Machine-learning estimates, not calculations

crystal & space group & system & method & result \\
\hline
3C-SiC & F$\bar{4}$3m & Si-vacancy-assisted migration of Si-site S, -1 charge state & estimated HSE06 & migration barrier 4.44 eV \\
o-HfO$_{2}$ & Pca2$_{1}$ & Sc–Si defect pair (Sc$_{\mathrm{Hf}}$–Si$_{\mathrm{O}}$) & ML-estimated HSE06 & E$_{b}$ for (Sc$_{\mathrm{Hf}}$-Si$_{\mathrm{O}}$)$^{+}$ formed from Sc$_{\mathrm{Hf}}^{-}$ + Si$_{\mathrm{O}}^{2+}$ (energy cost of separating the pair) 0.94 eV \\
monoclinic ZrO$_{2}$ & P2$_{1}$/c & Al–Cr defect pair (Al$_{\mathrm{Zr}}$–Cr$_{\mathrm{i}}$) & surrogate HSE06 & E$_{b}$ for (Al$_{\mathrm{Zr}}$-Cr$_{\mathrm{i}}$)$^{3+}$ formed from Al$_{\mathrm{Zr}}^{0}$ + Cr$_{\mathrm{i}}^{3+}$ (energy cost of separating the pair) 1.15 eV \\
wurtzite AlN & P6$_{3}$mc & interstitial Mo diffusion, +3 charge state & estimated HSE06 & migration barrier 2.23 eV \\